Machine-learning estimates, not calculations

wurtzite gallium nitride [No. 186], B(Ga)-Mo(Ga) pair / ML-estimated DFT-HSE06 / association energy for B(Ga)^0 + Mo(Ga)^+ -> (B(Ga)-Mo(Ga))^+ (positive means attraction): 0.26 eV
carbon [No. 227], interstitial Cu (Cu(i)) diffusion, diamond-cubic, 2+ charge state / estimated DFT-r2SCAN / migration barrier: 0.48 eV
tetragonal STO [No. 140], K(Sr)-N(O) pair / ML-predicted DFT-HSE06 / association energy for neutral pair from neutral constituents (positive means attraction): 1.16 eV
hafnia [No. 29], Lu(Hf)-F(i) pair / ML-DFT-HSE06 / association energy for neutral pair from neutral constituents (positive means attraction): 0.84 eV
α-Al2O3 [R-3c], Cu on Al's site next to La on Al's site / surrogate DFT-HSE06 / association energy for Cu(Al)^0 + La(Al)^+ -> (Cu(Al)-La(Al))^+ (positive means attraction): 1.05 eV
4H-silicon carbide [No. 186], Li(Si)-Pd(Si) pair / ML-estimated DFT-HSE06 / association energy for Li(Si)^0 + Pd(Si)^+ -> (Li(Si)-Pd(Si))^+ (positive means attraction): 0.69 eV
zinc telluride [No. 216], interstitial H (H(i)) diffusion, zinc-blende, 1+ charge state / estimated DFT-HSE06 / migration barrier: 0.53 eV
h-BN [P63/mmc], Al on B's site next to interstitial Na / ML-DFT-HSE06 / association energy for neutral pair from neutral constituents (positive means attraction): 1.61 eV
α-calcium fluoride, Re(Ca)-Co(i) pair / ML-DFT-HSE06 / association energy for Fermi energy at the conduction band edge (positive means attraction): 0.97 eV
c-silicon, Cu(i)-Cu(i) pair / surrogate DFT-HSE06 (remark: shallow levels aren't counted) / (+/0) defect level above the top of the valence band: 0.67 eV
anatase TiO2 [I41/amd], Al on Ti's site next to Zr on Ti's site / ML-DFT-HSE06 / association energy for neutral pair from neutral constituents (positive means attraction): 0.03 eV
m-zirconium dioxide, Ag(Zr)-O(Zr) pair / surrogate DFT-HSE06 / association energy for Ag(Zr)^2- + O(Zr)^0 -> (Ag(Zr)-O(Zr))^2- (positive means attraction): 1.01 eV
β-gallium(III) oxide, Ga(i)-Li(i) pair / ML-estimated DFT-HSE06 / association energy for Fermi energy at the conduction band edge (positive means attraction): -0.02 eV
cobalt disilicide [No. 225], diffusion of the Cr(Co)-V(Co) complex, fluorite-type / estimated DFT-r2SCAN / migration barrier: 2.45 eV
zinc sulphide [No. 216], diffusion of the Si(S)-V(S) complex, zinc-blende, 2+ charge state / surrogate DFT-r2SCAN / migration barrier: 1.81 eV
MgO [Fm-3m], Fe on Mg's site next to Zn on Mg's site / ML-predicted DFT-HSE06 (remark: shallow levels aren't counted) / (-/2-) defect level above the top of the valence band: 6.4 eV
Si2N2O [Cmc21], B on Si's site next to Ta on Si's site / ML-predicted DFT-HSE06 (remark: shallow levels aren't counted) / (+/0) defect level below the bottom of the conduction band: 6.19 eV
zinc blende gallium arsenide, Fe(Ga)-Ga(As) pair / ML-DFT-HSE06 / association energy for neutral pair from neutral constituents (positive means attraction): 0.89 eV
zinc-blende SiGe [F-43m], Na on Ge's site next to interstitial N, an ordered alloy / ML-predicted DFT-HSE06 / association energy for neutral pair from neutral constituents (positive means attraction): 1.59 eV
indium(III) oxide [No. 206], interstitial Ni (Ni(i)) diffusion, bixbyite, neutral charge state / ML-DFT-r2SCAN / migration barrier: 0.99 eV
diamond-cubic germanium, Cl(Ge)-Co(i) pair / ML-estimated DFT-HSE06 (remark: shallow levels aren't counted) / (2+/+) defect level above the top of the valence band: 0.22 eV
beta-silicon nitride, Ta(Si)-H(i) pair / surrogate DFT-HSE06 / association energy for Ta(Si)^- + H(i)^- -> (Ta(Si)-H(i))^2- (positive means attraction): 0.61 eV
tungsten disulfide [No. 194], interstitial Br (Br(i)) diffusion, bulk 2H, 1- charge state / ML-estimated DFT-r2SCAN / migration barrier: 1 eV
CuAu-type InGaAs2, W(In)-H(i) pair, chemically ordered alloy / ML-DFT-HSE06 (remark: shallow levels aren't counted) / (+/0) defect level above the top of the valence band: 0.55 eV